Within ML-DFT-r2SCAN, Sc2CoPtGa10 [P4/mmm] is found to have an absorptance averaged over the solar spectrum in the opaque limit of 38.9 %.
Within ML-DFT-r2SCAN, Sr2In7Si [P-4m2] is found to have an absorptance averaged over the solar spectrum in the opaque limit of 37.4 %.